Machine-learning estimates, not calculations

At the ML-HSE06 level, substitutional hafnium on the cerium site paired with an interstitial nitrogen atom (Hf_Ce–N_i) in ceria (CeO2) (Fm-3m) (remark: shallow levels aren't counted) shows a (+/0) level relative to the valence band maximum of 2.23 eV.